Surrogate-model predictions

- ferroelectric orthorhombic hafnium dioxide, nitrogen–vacancy defect pair (N_O–V_Hf): ML-predicted HSE06 hybrid DFT (remark: shallow levels aren't counted) (-/0) CTL below the CBM 3.58 eV